Task: estimate the ML-r2SCAN+rVV10 shifted to the HSE06 gap result for Ba2MnTeSb2 [C2/c].
Answer: birefringence (λ = 589 nm) 0.53